Properties predicted by machine learning for possibly hypothetical materials (not calculations)

Compound	Space group	Functional	Sunlight absorbed by an opaque piece [%]
Ba$_{9}$Sr$_{14}$AlGa$_{3}$Cu$_{14}$Ag$_{14}$	Pm	ML-r2SCAN meta-GGA	38.7
In$_{2}$ScAu$_{3}$Sn$_{4}$	P$\bar{4}$m2	ML-r2SCAN meta-GGA	30.1
LaCr$_{2}$BRu$_{2}$	I4/mcm	ML-r2SCAN meta-GGA	41.6
La$_{4}$Mg$_{6}$Sc$_{3}$ZnCo$_{18}$	Amm2	ML-r2SCAN meta-GGA	40.5
CaYZrRh$_{2}$	I$\bar{4}$m2	ML-r2SCAN meta-GGA	47.9
Tm$_{2}$Mg$_{6}$Al$_{3}$Cd$_{6}$Rh$_{3}$	Amm2	ML-r2SCAN meta-GGA	33.3
Ca3Cu2Zn	Cmmm	ML-r2SCAN meta-GGA	29.7
Sc$_{4}$RhPd$_{2}$Be	R$\bar{3}$m	ML-r2SCAN meta-GGA	39.7
Ni$_{3}$AuAl$_{4}$	P4/mmm	ML-r2SCAN meta-GGA	36.0
YMgPdAl	F$\bar{4}$3m	ML-r2SCAN meta-GGA	42.7
Hf$_{3}$SiAs	I4/mcm	ML-r2SCAN meta-GGA	47.4
Zr$_{3}$Ti$_{3}$Nb$_{2}$Ga$_{4}$Ge$_{4}$	Pmm2	ML-r2SCAN meta-GGA	46.8
Sr$_{2}$Ir$_{3}$AuSn$_{4}$	P$\bar{4}$m2	ML-r2SCAN meta-GGA	37.8
Sc$_{2}$Ir$_{3}$	R$\bar{3}$m	ML-r2SCAN meta-GGA	37.9
Na2Hf3N4	R-3m	ML-r2SCAN meta-GGA	53.7
ScZrRhZn	P4mm	ML-r2SCAN meta-GGA	43.7
Lu$_{5}$Rb$_{3}$	P6$_{3}$/mcm	ML-r2SCAN meta-GGA	48.6
Y3Ag2Sn7	P2/m	ML-r2SCAN meta-GGA	33.6
Ti$_{5}$IrCu$_{4}$	P4/mmm	ML-r2SCAN meta-GGA	42.8
Zr$_{2}$Co$_{3}$Pd	R$\bar{3}$m	ML-r2SCAN meta-GGA	37.9
Al4BiTa	C2/m	ML-r2SCAN meta-GGA	39.7
La6Cu2Au	Immm	ML-r2SCAN meta-GGA	33.3
Sr$_{2}$MgRh$_{3}$Al$_{4}$	P$\bar{4}$m2	ML-r2SCAN meta-GGA	32.3
Mg2AlNi9Ag2Ir9Pt	Pmmn	ML-r2SCAN meta-GGA	30.9